Compound & Space group & System & Method & Energy to exchange two nearby atoms [eV] \\
\hline
AuAt & F-43m & Au_At + At_Au antisite pair, charge: 0 & ML-r2SCAN+rVV10 & 2.04 \\